Formula & Symmetry & Method & Remark & Result \\
\hline
NaAgHfTe$_{2}$S & P2$_{1}$/m & ML-r²SCAN & - & estimated VBM–CBM gap 0.34 eV \\
a-Ta$_{0.39}$Al$_{0.37}$Si$_{0.24}$O$_{2.01}$ & - & ML-r²SCAN & a learned potential made the glass & ΔE$_{f}$ -2.99 eV/atom \\